{"formula": "amorphous Nb₂O₅-doped GeO₂ (22.7 mol% Nb₂O₅)", "xc": "ML-r²SCAN with HSE06's shift", "remark": "a learned potential made the glass; this method failed a lab check", "estimated band gap energy by the Tauc method [eV]": 4.71}
{"formula": "amorphous Al39Au25Li22Si14 oxide", "xc": "ML-r²SCAN with HSE06's shift", "remark": "a learned potential made the glass; this method failed a lab check", "estimated band gap energy by the Tauc method [eV]": 4.06}